ML estimates (not calculations).

With an ML model of the study of adsorption in HSE06+D4 (starting from r2SCAN's structures), we obtain for the (021) facet of SrNb₂Te₆ [Pbam] an adsorption energy of H by HSE06+D4 of 0.33 eV.

Calculations on the (114) facet of Sr₂Pt₄Si₂P [I-4m2] with ML-RPBE yield an adsorption energy of CO by RPBE of -1.05 eV.

Calculations on the (101) surface of CaPtAl [Pnma] with ML-r2SCAN meta-GGA yield an adsorption energy of H by r2SCAN of -0.45 eV.

With an ML model of the study of adsorption in HSE06+D4 (starting from r2SCAN's structures), we obtain for the (0001) surface of Sc4TaN4 [R-3m] an adsorption energy of O by HSE06+D4 of -3.62 eV.

Calculations on the (001) surface of CaPt2Si [Pnma] with ML-r2SCAN meta-GGA yield an adsorption energy of H2O by r2SCAN of -0.92 eV.

Calculations on the (001) facet of Mo₈ReZr₂Si₆ [I4mm] with ML-RPBE yield an adsorption energy of H by RPBE of -0.63 eV.

Calculations on the (10-10) facet of AgPd [P6₃/mmc] with ML-RPBE yield an adsorption energy of H by RPBE of -0.21 eV.

With ML-RPBE, we obtain for the (010) facet of Ga₄CO₄ [Cmc2₁] an adsorption energy of H by RPBE of 0.15 eV.

Calculations on the (103) surface of La2Au4Ge3As [P4mm] with an ML model of the study of adsorption in HSE06+D4 (starting from r2SCAN's structures) yield an adsorption energy of HCOO by HSE06+D4 of -2.53 eV.

With ML-RPBE, we obtain for the (110) facet of FeRhO₄ [P2₁/c] an adsorption energy of OOH by RPBE of 3.92 eV.

With an ML model of the study of adsorption in HSE06+D4 (starting from r2SCAN's structures), we obtain for the (101) facet of MoPdPt [Pmmm] an adsorption energy of H by HSE06+D4 of -0.90 eV.

Calculations on the (310) facet of Rb₄TlCl₅ [I4/m] with an ML model of the study of adsorption in HSE06 (starting from r2SCAN's structures) yield an adsorption energy of H by HSE06 of 1.65 eV.